## Mg6Os2ON6 [R-3]
ML-hybrid DFT (HSE06) results
predicted band-gap energy: 0.5 eV

## HfSi2 on GaN(000-1)
ML-r²SCAN with HSE06 band edges results
remark: this method failed a lab check
ΦBn: 0.9 eV

## Li0.6B0.37Zr0.03O0.063N0.568 glass
ML-r²SCAN+rVV10 results
remark: a learned potential made the glass
ΔEf: -1.4 eV atom⁻¹

## nickel(100)–monolayer bismuth oxybromide interface
ML-r²SCAN+rVV10 with HSE06 band edges results
remark: this method failed a lab check
ΦBn: -0.5 eV

## CaAsOF5 [P1]
ML-GW (G0W0@r²SCAN) results
predicted band-gap energy: 8.8 eV

## LiTlIn2Se4 [R-3m]
ML-r²SCAN+rVV10 results
formation energy from the elements: -0.8 eV atom⁻¹

## Bi26Te34Se40 glass
ML-r²SCAN+rVV10 results
remark: a learned potential made the glass
modulus of elasticity in tension: 21 GPa

## platinum(111) on tin(IV) fluoride (001)
ML-r²SCAN+rVV10 results
remark: this method failed a lab check
W_sep: 0.3 J m⁻²

## Li3Ta4O12 [P1]
ML-r²SCAN and HSE06 results
static dielectric constant ε0: 42

## BeGa2GeAs4 [I-4]
ML-r²SCAN+rVV10 results
bulk modulus K: 77 GPa

## platinum(001)/rutile-structured titanium dioxide (110) stack
ML-r²SCAN+rVV10 with HSE06 band edges results
ΦBn: 0.7 eV

## Hf3C2Sb2 [R-3m]
ML-DFT (r2SCAN) results
predicted band-gap energy: 0.0 eV

## In0.6875Al0.3125As/Ga0.375Al0.625P heterojunction, (001) orientation, at the in-plane lattice constant of GaAs
ML-HSE06+SOC results
remark: this method failed a lab check
valence band offset of Al0.3125In0.6875As with respect to Al0.625Ga0.375P: 0.7 eV

## magnesium fluoride (110) with a PtSb(10-11) overlayer
ML-r²SCAN+rVV10 with HSE06 band edges results
remark: this method failed a lab check
ΦBn: 3.3 eV

## RbO(011) with a HgCdO2(100) overlayer
ML-r²SCAN+rVV10 with HSE06 band edges results
valence band offset of HgCdO2 with respect to RbO: -1.3 eV

## (010)-oriented Mg2SbN3 surface [Imm2]
ML-DFT (r2SCAN) results
surface formation energy: 1.5 J m⁻²